Estimates for ideal, clean interfaces

Cr3C2(001) [Pnma]/SnSe(010) [Cmcm] interface / estimated r2SCAN+rVV10 (remark: this method failed a lab check: work of separation) / ideal work of separation (W_sep) 1.91 J m-2
ZrAl3(101) [I4/mmm]/YZn(100) [Pm-3m] interface / estimated r2SCAN+rVV10 / ideal work of separation (W_sep) 2.8 J m-2
SrSn2As2(0001) [R-3m]/Bi2Ir2O7(111) [Fd-3m] interface / estimated r2SCAN+rVV10 / ideal work of separation (W_sep) 1.02 J m-2
In(110) [I4/mmm]/Cu2ZnSnS4(100) [I-4] interface / estimated r2SCAN+rVV10 (remark: this method failed a lab check: work of separation) / ideal work of separation (W_sep) 1.18 J m-2